# Surrogate-model predictions for known or invented materials (not calculations)

Within ML-DFT (r2SCAN), Zr2TiZn2Pd2Pt (Pmm2) is found to have an ε″ (interband, 0.75 eV) of 48.7.

Within ML-hybrid DFT (HSE06), a (01-12)-oriented surface of CuSnF6 (R-3) (from the bulk band edges) is found to have an electron affinity χ of 6.52 eV.

Within ML-r2SCAN+rVV10, Er2As4O9 (P-1) (remark: 4f moments left out) is found to have a net magnetization of 0.000 μ_B/atom.

Ti3VCr (P21/m) was studied in ML-DFT (r2SCAN), where its elastic stiffness C11 equals 172 GPa.